Machine-learning estimates, not calculations

surrogate r²SCAN+rVV10 run on F-43m BP(110) on P42/mnm MgSb2O6(100) finished: work of separation (WoS) = 3.51 J m⁻²
surrogate r²SCAN+rVV10 run on ScRh3(100)/Ti6Ge5(010) finished: work of separation (WoS) = 4.69 J m⁻²
surrogate r²SCAN+rVV10 run on La2Hf2O7(110)/CaF2(110) finished: work of separation (WoS) = 1.07 J m⁻²
surrogate r²SCAN+rVV10 run on P63/mmc Cd(0001) on Pm-3m RbCaF3(100) (remark: this method failed a lab check: work of separation) finished: work of separation (WoS) = 0.32 J m⁻²
surrogate r²SCAN+rVV10 run on Pt2Ge(10-10)/Pt(110) finished: work of separation (WoS) = 3.88 J m⁻²
surrogate r²SCAN+rVV10 run on Pm-3m YAg(110) on F-43m GaSb(110) (remark: this method failed a lab check: work of separation) finished: work of separation (WoS) = 1.91 J m⁻²
surrogate r²SCAN+rVV10 run on P42/n Zr3Si(100) on R-3m RbLaO2(10-14) (remark: this method failed a lab check: work of separation) finished: work of separation (WoS) = 1.4 J m⁻²
surrogate r²SCAN+rVV10 run on Pm-3m TmTl(110) on Fd-3m Si(100) (remark: this method failed a lab check: work of separation) finished: work of separation (WoS) = 2.13 J m⁻²
surrogate r²SCAN+rVV10 run on Ta3N5(110)/SnWO4(010) finished: work of separation (WoS) = 0.5 J m⁻²
surrogate r²SCAN+rVV10 run on Ta(110)/LaPt2(110) finished: work of separation (WoS) = 3.89 J m⁻²
surrogate r²SCAN+rVV10 run on Be(0001)/NaCl(110) stack (remark: this method failed a lab check: a work of adhesion's change between two substrates) finished: interfacial cleavage energy = 0.41 J m⁻²
surrogate r²SCAN+rVV10 run on TaNi2(001)/TiP2S6(110) (remark: this method failed a lab check: work of separation) finished: work of separation (WoS) = 2.35 J m⁻²
surrogate r²SCAN+rVV10 run on Zr2Ni(110)/Cd(0001) finished: work of separation (WoS) = 2.44 J m⁻²
surrogate r²SCAN+rVV10 run on I4/mmm TiAl3(101) on Fddd RuAl2(111) (remark: this method failed a lab check: work of separation) finished: work of separation (WoS) = 3.26 J m⁻²
surrogate r²SCAN+rVV10 run on Pm-3m NdZn(110) on P4/mbm Mo3B2(201) finished: work of separation (WoS) = 3.39 J m⁻²
surrogate r²SCAN+rVV10 run on Hf(10-11)/NiBr2(0001) (remark: this method failed a lab check: work of separation) finished: work of separation (WoS) = 0.59 J m⁻²
surrogate r²SCAN+rVV10 run on In(110)/NiSi(001) finished: work of separation (WoS) = 1.85 J m⁻²
surrogate r²SCAN+rVV10 run on 4H SiC(11-20)/Fe2O3(01-12) finished: work of separation (WoS) = 3.5 J m⁻²
surrogate r²SCAN+rVV10 run on ZrTe3(001)/Fe3Al(100) finished: work of separation (WoS) = 2 J m⁻²
surrogate r²SCAN+rVV10 run on Ce(111) on WB(112) (α-MoB structure) (remark: this method has passed no lab check, and failed one on pairs that react) finished: interfacial cleavage energy = 3.49 J m⁻²
surrogate r²SCAN+rVV10 run on YSi(010)/Cu2ZnSiTe4(110) (remark: this method failed a lab check: work of separation) finished: work of separation (WoS) = 1.65 J m⁻²
surrogate r²SCAN+rVV10 run on IrO2(110)/SnS(100) (remark: this method failed a lab check: work of separation) finished: work of separation (WoS) = 1.47 J m⁻²
surrogate r²SCAN+rVV10 run on Pt(001)/YOF(0001) stack (remark: this method failed a lab check: a work of adhesion's change between two substrates) finished: interfacial cleavage energy = 0.5 J m⁻²
surrogate r²SCAN+rVV10 run on Na(100)/Fe(111) finished: work of separation (WoS) = 1.23 J m⁻²
surrogate r²SCAN+rVV10 run on Au(111)/GaPO4(01−12) stack (remark: this method failed a lab check: a work of adhesion's change between two substrates) finished: interfacial cleavage energy = 0.36 J m⁻²
surrogate r²SCAN+rVV10 run on TmIn3(111)/BaMoO3(111) finished: work of separation (WoS) = 2.28 J m⁻²
surrogate r²SCAN+rVV10 run on Fd-3m TiW(110) [bcc (110)] on Pnma Rb2ZnCl4(010) (remark: this method failed a lab check: work of separation) finished: work of separation (WoS) = 0.73 J m⁻²
surrogate r²SCAN+rVV10 run on Tl(0001)/RhSi(110) stack (remark: this method has passed no lab check, and failed one on pairs that react) finished: interfacial cleavage energy = 1.39 J m⁻²
surrogate r²SCAN+rVV10 run on Au(001) on Mo2N(100) (anti-anatase structure) (remark: this method has passed no lab check, and failed one on pairs that react) finished: interfacial cleavage energy = 2.78 J m⁻²
surrogate r²SCAN+rVV10 run on Fm-3m Au(110) on Im-3m Mo(110) finished: work of separation (WoS) = 3.49 J m⁻²
surrogate r²SCAN+rVV10 run on TiB(101)/SrSn(001) finished: work of separation (WoS) = 1.84 J m⁻²
surrogate r²SCAN+rVV10 run on MgPd(110)/Si2N2O(010) (remark: this method failed a lab check: work of separation) finished: work of separation (WoS) = 2.19 J m⁻²